Machine-learning estimates, not calculations

[ML-predicted r2SCAN+rVV10] Pm-3m ZrRu(100) on I4/mcm Ir3Si(001): separation work = 5.51 J m⁻²
[ML-predicted r2SCAN+rVV10] HfSi(001) on top of Bi(0001): separation work = 0.96 J m⁻²
[ML-predicted r2SCAN+rVV10] Ti3Al(10-10) on top of Bi2GeTe4(0001) (remark: this method failed a lab check: work of separation): separation work = 2.17 J m⁻²
[ML-predicted r2SCAN+rVV10] TiSi2(111) (Fddd) on top of Cu3Ge(001): separation work = 2.15 J m⁻²
[ML-predicted r2SCAN+rVV10] KH(110) on top of MgPdF6(11-20): separation work = 2.31 J m⁻²
[ML-predicted r2SCAN+rVV10] Nb3B2(100) on top of YZn(100): separation work = 3.29 J m⁻²
[ML-predicted r2SCAN+rVV10] Li(111) on top of PtIn2(111): separation work = 1.91 J m⁻²
[ML-predicted r2SCAN+rVV10] R32 Ni3Se2(10-11) on I-42m V3S(110): separation work = 2.13 J m⁻²
[ML-predicted r2SCAN+rVV10] Fm-3m Al(111) on Fm-3m Ac(100): separation work = 1.87 J m⁻²
[ML-predicted r2SCAN+rVV10] YZn(100) on top of TmAu(110): separation work = 2.31 J m⁻²
[ML-predicted r2SCAN+rVV10] FeSn(10-10) on top of ZrIr3(100): separation work = 3.87 J m⁻²
[ML-predicted r2SCAN+rVV10] Y(0001) on top of Ga-terminated Ti2GaC(0001) (remark: this method has passed no lab check, and failed one on pairs that react): ideal work of separation (W_sep) = 3.2 J m⁻²
[ML-predicted r2SCAN+rVV10] Zr3Si(110) on top of cubic ZnS(110) (remark: this method failed a lab check: work of separation): separation work = 2.47 J m⁻²
[ML-predicted r2SCAN+rVV10] TiAl(101) on top of OsB2(210) (remark: this method has passed no lab check, and failed one on pairs that react): ideal work of separation (W_sep) = 3.95 J m⁻²
[ML-predicted r2SCAN+rVV10] Pd(100) on top of Ti3Al(0001): separation work = 5.35 J m⁻²
[ML-predicted r2SCAN+rVV10] NdMg2(110) on top of MnPt(001): separation work = 2.9 J m⁻²
[ML-predicted r2SCAN+rVV10] P6/mmm ThNi2(0001) on P6/mmm LaZn5(0001): separation work = 3.67 J m⁻²
[ML-predicted r2SCAN+rVV10] Co(0001) on top of MgCO3(10−14) (remark: this method failed a lab check: a work of adhesion's change between two substrates): ideal work of separation (W_sep) = 0.52 J m⁻²
[ML-predicted r2SCAN+rVV10] NiSb2(101) on top of Si(110) (remark: this method failed a lab check: work of separation): separation work = 1.8 J m⁻²
[ML-predicted r2SCAN+rVV10] LiH(100) on top of BiOF(001): separation work = 0.57 J m⁻²
[ML-predicted r2SCAN+rVV10] Cu6Sn5(110) on top of HfC(100): separation work = 2.06 J m⁻²
[ML-predicted r2SCAN+rVV10] Pnma Mg2SiO4(100) on P-3m1 La2O3(01-11): separation work = 1.18 J m⁻²
[ML-predicted r2SCAN+rVV10] V3Si(111) on top of SrSn2As2(0001): separation work = 2 J m⁻²
[ML-predicted r2SCAN+rVV10] Fm-3m ScN(100) on F-43m GaAs(110): separation work = 0.45 J m⁻²